| formula | space group | case | functional | remark | result |
|---|---|---|---|---|---|
| PdZn6NbTiTa3 | P4/mmm, no. 123 | - | ML-r2SCAN | - | G 65 GPa |
| SrIn2O4 | C2/m | interstitial In, in the growth that favours it most | ML-r2SCAN+rVV10 with HSE06 band edges | further charges may be stable | defect formation energy at mid-gap 0.33 eV |